Estimates from a network trained on simulations for possibly hypothetical materials

Compound; Symmetry; Theory; Result
Hg4P6Se18; C2/m; ML-r²SCAN+rVV10; me* 0.88 m_e
Ba (110)/Nb2O5 (100) interface; -; ML-r²SCAN+rVV10 with HSE06 band edges; electron injection barrier 0.24 eV
NbRu; P4/mmm; ML-r2SCAN; estimated Eg 0.00 eV
barium dihydride (102); Pnma; ML-r2SCAN; ionization energy 4.64 eV